# A fitted model's guesses for possibly hypothetical materials

monoclinic Ba₂AmHfVAs₄O₁₇ [C2/m, no. 12] by ML-r²SCAN+U => formation energy -2.46 eV per atom